Estimated by a model fitted to DFT

estimated r²SCAN+rVV10 run on P4/mmm CuAu(001)/I4/m Nb5Se4(100) interface finished: work of separation = 1.34 J/m2
estimated r²SCAN+rVV10 run on R-3m Y2C(0001)/I4/mmm Bi2O2Se(112) interface (remark: this method failed a lab check: work of separation) finished: work of separation = 3.5 J/m2